## (001)-oriented Cs₂Mo₂O₇ surface in P1̄
ML-r2SCAN results
surface energy γ: 0.15 J m⁻²

## (001)-oriented SrSc₃GaO₂ surface in P4/nmm
ML-r2SCAN results
surface energy γ: 0.31 J m⁻²

## (011)-oriented Ba₂SiS₄ surface in P2₁/m
ML-r2SCAN results
surface energy γ: 0.31 J m⁻²

## (110)-oriented ScHf₂Co₃ surface in P4/mmm
ML-r2SCAN results
surface energy γ: 2.13 J m⁻²